Al2P3O10 (P-1, triclinic), (10-1) slab; ML-r2SCAN+U; scalar surface stress ½ Tr f (positive if tensile): 1.30 N/m
NbBa2O4 (I4/mmm, tetragonal), (001) slab; ML-r²SCAN; scalar surface stress ½ Tr f (positive if tensile): 1.06 N/m
B3 CaSe, (100) slab; ML-r²SCAN; scalar surface stress ½ Tr f (positive if tensile): 0.24 N/m
Co2Ge (Pnma, orthorhombic), (100) slab; ML-r²SCAN; scalar surface stress ½ Tr f (positive if tensile): 0.69 N/m